* Y₃Au₂ contact to 6H-SiC(0001̄): ML-r2SCAN specific interfacial energy 1.28 J/m²
* Yb contact to 6H-SiC(0001̄): ML-r2SCAN specific interfacial energy 1.13 J/m²